ML estimates for known or invented materials (not simulated directly):

* amorphous Sb47Ge18Te35: ML-r2SCAN with HSE06's shift (remark: a learned potential made the glass; this method failed a lab check) estimated optical band gap Eg from the Tauc plot 0.30 eV